Machine-learning estimates for known or invented materials (not first-principles results):

We ran ML-DFT-r2SCAN on Sr2Ca2Au3 in R-3m and found that its estimated band gap E_g is 0.0 eV.

We ran ML-DFT-r2SCAN on OsNiLa in Imma, No. 74 and found that its estimated band gap E_g is 0.0 eV.